Machine-learning estimates, not calculations

{"formula": "ZnO", "sg": "P63mc", "case": "-2 state of Ge_Zn bound to a nearest-neighbour Zn vacancy, wurtzite", "xc": "ML-r2SCAN", "long-range migration barrier [eV]": 1.36}
{"formula": "anatase TiO2", "case": "nearest-neighbour pair of one Si atom in place of a host Ti atom and Ta at a site normally held by Ti", "xc": "ML-predicted HSE06", "E_B (neutral) [eV]": 0.06}
{"formula": "monoclinic HfO2", "case": "carbon interstitial paired with interstitial hydrogen", "xc": "surrogate HSE06", "remark": "shallow levels aren't counted", "+1/-1 charge-state transition energy above the VBM [eV]": 3.12}
{"formula": "4H-SiC", "case": "P_Si-Sb_C complex", "xc": "ML-estimated HSE06", "remark": "shallow levels aren't counted", "thermodynamic +2/0 level above the valence band [eV]": 2.64}
{"formula": "diamond cubic Si", "sg": "Fd-3m", "case": "Sn on Si's site next to interstitial vanadium (V, which isn't a vacancy)", "xc": "ML-predicted HSE06 hybrid DFT", "pairing energy for Sn_Si^{0} + vanadium_i^{+2} → (Sn_Si–vanadium_i)^{+2} (energy cost of separating the pair) [eV]": 0.13}
{"formula": "α-quartz SiO2", "case": "complex of selenium substituting for oxygen and a hydrogen interstitial", "xc": "estimated HSE06", "energy released by the reaction Se_O(0) + H_i(+1) → Se_O–H_i(+1) [eV]": 0.43}
{"formula": "zinc-blende InP", "case": "Al atom occupying an In site next to Fe at an In site", "xc": "ML-HSE06", "binding energy evaluated at the conduction band's bottom [eV]": -0.04}
{"formula": "monoclinic ZrO2", "sg": "P21/c", "case": "substitutional iodine on the oxygen sublattice paired with yttrium at a zirconium site", "xc": "estimated HSE06", "E_B (neutral) [eV]": 4.85}
{"formula": "alpha-Ge", "case": "single Sb atom replacing Ge immediately neighbouring Cu at an interstitial site", "xc": "ML-predicted HSE06", "remark": "shallow levels aren't counted", "charge transition level (+2/0) below the conduction band minimum [eV]": 0.11}
{"formula": "Cu2O", "sg": "Pn-3m", "case": "one C atom in place of a host O atom immediately neighbouring the Si_Cu substitutional defect", "xc": "surrogate HSE06", "remark": "shallow levels aren't counted", "ε(+1/0) − E_V [eV]": 0.26}
{"formula": "alpha-Al2O3", "case": "complex of substitutional Ge on the Al sublattice and a K_Al substitution", "xc": "ML-HSE06", "energy lowering upon pairing, Ge_Al(+1) + K_Al(0) → Ge_Al–K_Al(+1) [eV]": 0.64}
{"formula": "wurtzite AlN", "case": "Ba_Al–V_Al complex with charge -4", "xc": "estimated r2SCAN", "kinetic barrier to long-range diffusion [eV]": 3.07}